Calculated results with some random noise added

When N on O's site next to interstitial Cu in monoclinic HfO2 [P21/c] is calculated with approximate hybrid DFT (HSE06), the transition level above valence band (+2/+1) is 1.85 eV.